Surrogate-model predictions

Formula, Method, Remark, Work of separation [J/m²]
Al-ended 312 MAX-type Ti₃AlC₂(0001) covered by Ca(001), ML-estimated r²SCAN+rVV10, "this method has passed no lab check, and failed one on pairs that react", 1.7
CuS₂(100) on a ZnGa₂O₄(100) substrate, ML-estimated r²SCAN+rVV10, this method failed a lab check: work of separation, 1.2
NiAs(101̄0) on a HfC(100) substrate, ML-estimated r²SCAN+rVV10, -, 1.3
TaMoN(001) on an AlB₂(101̄1) substrate, ML-estimated r²SCAN+rVV10, -, 1.6
PrMg₂(111) on a Sc₃InN(111) substrate, ML-estimated r²SCAN+rVV10, -, 2.3
Nb₅N₆(101̄0) on a Cu(110) substrate, ML-estimated r²SCAN+rVV10, -, 3
BAs(111)A on an AlTaO₄(001) substrate, ML-estimated r²SCAN+rVV10, -, 1.6
P21/m NbSe3(001) on Fm-3m SrCl2(110), ML-estimated r²SCAN+rVV10, this method failed a lab check: work of separation, 0.4